* Pb(111) on top of scheelite-type SrMoO₄(112): ML-r2SCAN+rVV10 with HSE06 band edges n-type SBH 0.96 eV